Surrogate-model predictions

hafnium(IV) oxide in Pca21, #29, Re_Hf–H_i center by ML-estimated HSE06 (remark: shallow levels aren't counted) => charge-state transition level (+2/0) referenced to the VBM 3.71 eV
beta-gallium sesquioxide, Ti_Ga–Ga_i center by estimated HSE06 (remark: shallow levels aren't counted) => charge-state transition level (+4/+3) referenced to the VBM 2.2 eV
4H-carborundum in P63mc, #186, B_Si–N_i center by ML-estimated HSE06 (remark: shallow levels aren't counted) => charge-state transition level (+2/+1) under the CBM 2.87 eV
theta-aluminum(III) oxide, Lu_Al–N_O center by ML-estimated HSE06 => binding energy of the complex for Lu_Al× + N_O• → (Lu_Al–N_O)• (positive if bound) 0.15 eV